- interface of KSb0.5Nb0.5O3 with barium stannate (substrate: LSAT(001)): an ML model of a dielectric-dependent hybrid with spin–orbit coupling (remark: this method failed a lab check) band offset VBM(first layer) − VBM(second layer) -0.02 eV
- amorphous SiO2/HfO2 with an oxide layer of 50% B and 50% Pm: ML-r2SCAN (remark: a learned potential made the glass; this method failed a lab check; the HfO2 is largely crystalline) change in threshold voltage -0.371 V